CdSc6Si2Se14 (space group P3)
functional: ML-hybrid DFT (HSE06)
estimated band gap: 2.12 eV

Si4Ga2O (space group I4/mmm)
functional: ML-hybrid DFT (HSE06)
estimated band gap: 0.34 eV

Sc2Bi12Te35Pb21Se8 (space group P4_2/nmc)
functional: ML-GW (G₀W₀@r2SCAN)
estimated band gap: 0.79 eV

Fe2ZnAcO6 (space group C2/m)
functional: ML-hybrid DFT (HSE06)
estimated band gap: 0.04 eV

Mg2Au2Ga (space group P4/mbm)
functional: ML-hybrid DFT (HSE06)
estimated band gap: 0.00 eV

Ga7BP8 (space group F-43m)
functional: ML-G0W0 with spin-orbit coupling
estimated band gap: 1.99 eV

Si5H44C21 (space group Cmc2_1)
functional: ML-hybrid DFT (HSE06)
estimated band gap: 5.35 eV

YBi2O4Br (space group P4/mmm)
functional: ML-hybrid DFT (HSE06)
estimated band gap: 2.33 eV